Rough figures, taken from calculations and perturbed at random

Crystal & Symmetry & System & Functional & Remark & Result \\
\hline
diamond (carbon) & - & complex formed by B at a substitutional site and B at a substitutional site & approximate HSE06 & - & (0/-1) CTL above the VBM 1.52 eV \\
aluminum nitride & - & complex formed by Hf incorporated on the Al sublattice and C incorporated on the N sublattice & approximate HSE06 & - & (0/-1) CTL above the VBM 5.69 eV \\
gallium nitride & - & complex formed by Fe incorporated on the Ga sublattice and F incorporated on the N sublattice & approximate HSE06 & - & (+2/+1) CTL above the VBM 0.87 eV \\
monoclinic ZrO2 & P21/c & Ta on Zr's site next to interstitial H & approximate HSE06 & - & (+2/0) CTL above the VBM 3.59 eV \\
alpha-Al2O3 & R-3c & C on Al's site next to Ca on Al's site & approximate HSE06 & C_Al–Ca_Al(-4) has rearranged away from the named sites; the host may rearrange around C_Al–Ca_Al(-4); C_Al–Ca_Al(-4) may not be converged & (-3/-4) CTL above the VBM 6.51 eV \\
β-gallium oxide & C2/m & complex formed by Fe incorporated on the Ga sublattice and Be incorporated on the Ga sublattice & approximate HSE06 & - & (0/-1) CTL above the VBM 1.27 eV \\
4H-silicon carbide & - & complex formed by O incorporated on the C sublattice and O incorporated on the C sublattice & approximate HSE06 & - & (+2/0) CTL above the VBM 3.05 eV \\
beta-silicon nitride & - & complex formed by Ge incorporated on the Si sublattice and C incorporated on the N sublattice & approximate HSE06 & - & (0/-1) CTL above the VBM 1.83 eV \\
zircon (ZrSiO4) & - & F incorporated on the O sublattice & approximate HSE06 & the host may rearrange around F_O(-1) & (+1/-1) CTL above the VBM 5.77 eV \\
rutile tin dioxide & P4_2/mnm & Ca incorporated on the Sn sublattice & approximate HSE06 & - & (+1/0) CTL above the VBM 0.25 eV \\
rutile TiO2 & P42/mnm & Mg on Ti's site & approximate HSE06 & sensitive to the host's soft mode & (0/-2) CTL above the VBM 0.55 eV \\
wurtzite ZnO & P63mc & N on O's site next to Na on Zn's site & approximate HSE06 & N_O–Na_Zn(+4) may not be converged & (+4/+2) CTL above the VBM 0.35 eV \\